Estimates, from a fitted model

ML-estimated band gap [eV]
Cs0.1Na0.9AlH4 = 5.62
Co3GaTe6Hg2S2 = 0.49
NaSrZn3As2P = 1.08
CeGaS3 = 1.98
Al0.9B0.1H3 = 4.23
Co0.94Cu0.06As2O4 = 2.60
terbium disulfide = 1.94
Sr2HgBi2TeO9 = 2.60